Compound, Symmetry, Functional, Estimated energy band gap [eV]
Be2ZnBi3F15, Pnma, ML-r²SCAN+U, 5.5